Machine-learning estimates, not calculations

Crystal & Case & Theory & Result \\
\hline
C-type Y2O3 & 1NN complex of S on the O sublattice with substitutional As on the O site & estimated HSE06 & binding energy for E_F pinned at mid-gap 0.74 eV \\
hcp Co & interstitial N atom & ML-predicted r2SCAN & rate-limiting migration barrier 1.07 eV \\